At the ML-r2SCAN level, a neutral Mn vacancy in MnAl12 [Im-3] (Mn-rich) shows a defect formation enthalpy ΔH_f of 2.42 eV.